# ML estimates

Crystal  Method  Remark  Interfacial work of separation [J/m²]
rhombohedral Zr₃O(0001) grown on cubic Ir(111)  ML-r2SCAN+rVV10  this method failed a lab check  6.31
tetragonal Pt₃Ge(211) grown on WC-type MoP(10-10)  ML-r2SCAN+rVV10  this method failed a lab check  3.03
rhombohedral LiCoO₂(10-14) grown on cubic MnS(100)  ML-r2SCAN+rVV10  this method failed a lab check  1.73
cubic La₂Hf₂O₇(110) grown on rhombohedral Y₂C(0001)  ML-r2SCAN+rVV10  this method failed a lab check  1.38
B2 TbMg(110) grown on fcc Cu(111)  ML-r2SCAN+rVV10  this method failed a lab check  2.86
tetragonal SrTiN₂(001) grown on fcc Cu(110), lattice match 2  ML-r2SCAN+rVV10  this method failed a lab check  1.56
R-3m PtCoO2(01-12) on P4/mbm V3B2(100), fit 2  ML-r2SCAN+rVV10  this method failed a lab check  4.15
Cmcm ZrSi2(010) on P-3m1 Ta2C(0001), fit 3  ML-r2SCAN+rVV10  this method failed a lab check  5.38
MAX-phase Ti₂AlN(0001) grown on TiO₂(110) [P4₂/mnm]  ML-r2SCAN+rVV10  this method failed a lab check  3.20
orthorhombic VB(001) grown on A15 Nb₃Te(110)  ML-r2SCAN+rVV10  this method failed a lab check  5.21
tetragonal CoGa₃(100) grown on cubic CoAl(100), lattice match 4  ML-r2SCAN+rVV10  this method failed a lab check  4.81
monoclinic In₂Ge₂O₇(010) grown on orthorhombic PtF₄(010)  ML-r2SCAN+rVV10  this method failed a lab check  0.89